crystal, symmetry, method, remark, result
monoclinic K₃Ge₂Te₄, "C2, #5", ML-DFT (r2SCAN), -, high-frequency dielectric constant ε_∞ (r2SCAN) 5.63
(111)-oriented cubic Li₃O surface, "Pm-3m, #221", ML-DFT (r2SCAN), -, surface energy 0.43 J/m²
amorphous Al40Si34Ca26 oxide, -, ML-r2SCAN+rVV10, a learned potential made the glass, E_form -3.20 eV/atom
hexagonal ZrBi₂BaSe₆, "P6₃mc, #186", ML-hybrid DFT (HSE06), -, estimated energy gap 1.51 eV